# Estimates from a network trained on simulations for materials that may not exist (not simulated directly)

Formula & Space group & Case & Functional & Remark & Result \\
\hline
Ca2Ga2O5 & No. 7 & - & ML-r2SCAN meta-GGA & - & static dielectric constant 11 \\
Sc2Ti2O7 (1 0 0) & No. 36 & from the bulk band edges & ML-HSE06 hybrid DFT & - & ionization potential 7.3 eV \\
Sc2GeSe & Cmcm & - & ML-r2SCAN, from the Fermi surface & - & mean plasma frequency 3.0 eV \\
GeSi2O6 (1 1 -1) & No. 15 & - & ML-r2SCAN meta-GGA & - & ionization potential 8.4 eV \\
Zr4TiV15Mo19 & No. 71 & - & ML-r2SCAN meta-GGA & - & shear modulus 55 GPa \\
zirconium (Zr) & No. 194 & dilute Hf dopant & ML-r2SCAN meta-GGA & - & heat of solution from its element 0.1 eV \\
BeSiP2 & No. 115 & Se-on-P substitution (Se(P)), in the growth that favours it most & ML-r2SCAN with HSE06 band edges & further charges may be stable & formation energy with Fermi level in mid gap 0.6 eV \\
Mg2Sc9AlO2 & No. 194 & - & ML-r2SCAN meta-GGA & - & predicted band gap 0.0 eV \\
Ba4SrAg2 & No. 11 & neutral Ba vacancy (V(Ba)), Ba-rich & ML-DFT (PBEsol) & - & formation energy 1.0 eV \\
HfSiO4 with a crystalline MoTa overlayer, interfacial oxygen 4.5 nm⁻² & - & - & ML-r2SCAN meta-GGA & a learned potential made the glass & unrelaxed work of separation 1.6 J/m² \\
R-3m NaN3(01-12) on C2/m HgCdO2(100) & - & - & ML-r2SCAN+rVV10 with HSE06 band edges & - & valence offset (film less substrate) 0.0 eV \\
SrO (001)–Re (0001) interface & - & - & ML-r2SCAN+rVV10 & this method failed a lab check & work of separation 1.0 J/m² \\
Hf0.9Al0.1O1.95/GaN & - & - & ML-r2SCAN with hybrid band edges & a learned potential made the glass; this method failed a lab check & electron barrier 2.0 eV \\
ZnSiAsP (0 1 1) & No. 24 & from the bulk band edges & ML-HSE06 hybrid DFT & - & ionization potential 5.1 eV \\
KTaO3/Sr0.5Ca0.5Sn0.25Ti0.75O3 on PbHfO3(001) & - & - & an ML model of a dielectric-dependent hybrid with spin–orbit coupling & this method failed a lab check & electron barrier from the first layer into the second 0.0 eV \\
YAl15Ir13W3 & Amm2 & - & ML-r2SCAN meta-GGA & - & formation energy -0.8 eV/atom \\